hexagonal RaAl(BO3)F2 (P-62c)
functional: ML-DFT (r2SCAN)
r2SCAN-BTE orientationally averaged lattice thermal conductivity at 300 K in the isotopically pure limit: 3.0 W/mK

crystalline Sc3Pt/a-HfO2 stack, with 7 O/nm² at the interface
functional: ML-DFT (r2SCAN)
remark: a learned potential made the glass; this method failed a lab check
effective work function (EWF): 3.4 eV

GaSiS (P63mc)
functional: ML-r2SCAN+D4
formation energy from the elements: -0.5 eV per atom

Al0.125Ga0.875N/Mg0.1875Zn0.8125O on GaN(10−10)
functional: ML-HSE06 + SOC
remark: this method failed a lab check
conduction-band edge of Mg0.1875Zn0.8125O above that of Al0.125Ga0.875N: -0.3 eV

Dy2InNi2Au (P3m1)
functional: ML-DFT (r2SCAN)
unscreened plasma frequency: 3.9 eV

a-MgO/SiGe insulator-semiconductor interface
functional: ML-r2SCAN with hybrid band edges
remark: a learned potential made the glass; this method failed a lab check
conduction band offset (CBO, MgO relative to SiGe): 1.8 eV

orthorhombic BaSrYSbO6 (P222)
functional: ML-r2SCAN+U
modulus of rigidity (G): 77 GPa

monoclinic BiYTe3 (P21/m)
functional: ML-r2SCAN+rVV10
remark: without LO-TO splitting
maximum zone-center phonon frequency (no LO-TO splitting): 180 1/cm

tetragonal Li4US5 (I4)
functional: ML-hybrid DFT (HSE06)
predicted electronic band gap: 2.1 eV

Ti3Ga/Ga2AsSb(110) Schottky contact
functional: ML-r2SCAN with HSE06 band edges
remark: this method failed a lab check
electron injection barrier: 0.0 eV

rhombohedral WSeS (tungsten sulfide selenide) (R3m)
functional: ML-vdW-DF-cx
formation energy from the elements: -0.7 eV per atom

P21/c MoO2(10-1)/P-43m Cu3VS4(110) interface
functional: ML-r2SCAN+rVV10
remark: this method failed a lab check
work of separation: 0.8 J/m²

GaAs0.1875Sb0.8125/AlAs heterojunction, strained to GaAs (001)
functional: ML-HSE06 + SOC
remark: this method failed a lab check
conduction-band edge of AlAs above that of GaAs0.1875Sb0.8125: -0.1 eV

Si0.76Al0.18Zr0.06O0.86N0.7 glass
functional: ML-r2SCAN with HSE06's shift
remark: a learned potential made the glass; this method failed a lab check
predicted Tauc gap: 4.1 eV

non-crystalline Fe40B34Ni26
functional: ML-DFT (r2SCAN)
remark: a learned potential made the glass
formation energy per atom: -0.1 eV per atom

hexagonal V4SnB2S (P-6m2)
functional: ML-DFT (r2SCAN)
bulk modulus B: 165 GPa

rhombohedral SrPdZnSi (R3m)
functional: ML-DFT (r2SCAN)
unscreened plasma frequency: 5.0 eV

non-crystalline Ni55Co23P22
functional: ML-DFT (r2SCAN)
remark: a learned potential made the glass
formation energy per atom: -0.2 eV per atom

monoclinic Sr2LiMg2V9O22 (P21/c)
functional: ML-r2SCAN+U
remark: without LO-TO splitting
maximum zone-center phonon frequency (no LO-TO splitting): 961 1/cm

trigonal NiIrGa3 (P3m1), (11-20) facet
functional: ML-r2SCAN+rVV10
work function: 4.9 eV

orthorhombic Ag3AsS4 (silver tetrathioarsenate) (Pmn21), N on the S site (N(S))
functional: ML-r2SCAN with HSE06 band edges
remark: further charges may be stable
(-/0) defect level above the top of the valence band: 0.6 eV

Al0.125Ga0.875As/In0.1875Al0.0625Ga0.75As0.625P0.375 heterojunction, strained to In0.875Al0.125As (001)
functional: ML-HSE06 + SOC
remark: this method failed a lab check
valence-band edge of Al0.125Ga0.875As above that of In0.1875Al0.0625Ga0.75As0.625P0.375: 0.1 eV

amorphous Mg64B25Sb11 oxide
functional: ML-r2SCAN+rVV10
remark: a learned potential made the glass
formation energy per atom: -2.6 eV per atom

orthorhombic BiAgSnS3 (Pnma)
functional: ML-DFT (r2SCAN)
m_h: 1.0 m_e